We used a machine-learned model to estimate what the named method would give for every value below; these are not calculations or measurements. Some random noise has been added.

With estimated r2SCAN, the best-site segregation energy for an extra B atom between lattice sites at the interface of amorphous Hf2La2O7 on Si(001) (remark: an idealized interface; a learned potential made the glass) is about -2.1 eV.
Q: What is the estimated r2SCAN segregation energy (negative when the best interface site is more stable than a site inside the semiconductor) for one Ag atom in an interstitial position at the plane of contact between ScSi and SiGe(110) (remark: an idealized interface)? A: -2.28 eV.
What does estimated HSE06 give for the binding energy (neutral pair relative to its separate neutral parts, positive if bound) of a defect pair in ZnO with an interstitial vanadium atom next to Zr on the Zn sublattice? about 0.0 eV.
This section concerns S at a site normally held by Ge and substitutional Ta on the Si site in adjacent positions in the SiGe, ordered as zinc blende (the real alloy is random) lattice, whose binding energy (energy released when two neutral defects form a neutral pair) in estimated HSE06 is 1.59 eV.
For the H-on-O substitution and the Sc interstitial on neighbouring sites in orthorhombic Si2N2O, the estimated HSE06 pair binding energy (energy of the isolated neutral defects minus that of the neutral pair) is about 1.91 eV.
Next is a complex of the Ti interstitial and an interstitial Zr atom at nearest-neighbour separation in zinc-blende GaAs, where estimated HSE06 puts the binding energy (energy released when two neutral defects form a neutral pair) at 0.8 eV.
For the nearest-neighbour pair of the Ta_i defect and Ru occupying one Ge site in SiGe (F-43m) (remark: all defects neutral), the binding energy expected from estimated HSE06 is 1.93 eV.
Entry for the interface between NiAl(110) and VC(001) (rock salt structure) containing an amount of H equivalent to 0.14 ML (remark: this method has passed no lab check, and failed one on pairs that react): estimated r2SCAN+rVV10 relaxed work of separation = about 1.57 J/m².
